Rough figures, taken from calculations and perturbed at random

[approximate HSE06] 4H-SiC (space group No. 186), Si_C–Ga_Si center (remark: Ga_Si–Si_C(+5) can rearrange into a lower defect; Ga_Si–Si_C(+5) may not be converged; Ga_Si–Si_C can rearrange into a lower defect): binding energy Eb (positive if bound) for Ga_Si (q = 0) + Si_C (q = +1) + 4 h⁺ → (Ga_Si–Si_C) (q = +5) = 1.31 eV
[approximate HSE06] wurtzite AlN (space group P63mc), C on N's site next to Zr on Al's site: binding energy Eb (positive if bound) for C_N (q = 0) + Zr_Al (q = +1) → (C_N–Zr_Al) (q = +1) = 0.22 eV
[approximate HSE06] HfO2 (space group No. 29), H_i–Ta_Hf center: binding energy Eb (positive if bound) for Ta_Hf (q = -1) + H_i (q = -1) → (Ta_Hf–H_i) (q = -2) = 0.21 eV
[approximate HSE06] bixbyite In2O3, Zr_In–Al_In center: binding energy Eb (positive if bound) for EF at the CBM = 0.13 eV
[approximate HSE06] diamond-cubic Ge (space group Fd-3m), Ga on Ge's site next to interstitial F: binding energy Eb (positive if bound) for EF at midgap = 0.66 eV
[approximate HSE06] zinc blende GaP (space group No. 216), N_P–Mg_Ga center: binding energy Eb (positive if bound) for neutral pair from neutral constituents = 0.84 eV
[approximate HSE06] rutile SnO2 (space group No. 136), V_O–Ga_Sn center: binding energy Eb (positive if bound) for neutral pair from neutral constituents = 2.33 eV
[approximate HSE06] HfSiO4 (space group I41/amd), N on O's site next to Ti on Hf's site: binding energy Eb (positive if bound) for N_O (q = -1) + Ti_Hf (q = 0) → (N_O–Ti_Hf) (q = -1) = 0.28 eV